Estimates for ideal, clean interfaces

R-3m CsICl2(11-20) on P4/nmm LaOCl(001) / ML-predicted r2SCAN+rVV10 / interfacial work of separation: 0.17 J m⁻²
hexagonal Nb2AlC (0001)/rhombohedral RbTmS2 (0001) / ML-predicted r2SCAN+rVV10 (remark: this method failed a lab check: work of separation) / interfacial work of separation: 0.45 J m⁻²
hexagonal Mg (0001)/bcc Na (100) / ML-predicted r2SCAN+rVV10 / interfacial work of separation: 0.69 J m⁻²
orthorhombic Ca3SiO (001)/cubic SiC2N4 (110) / ML-predicted r2SCAN+rVV10 / interfacial work of separation: 1.26 J m⁻²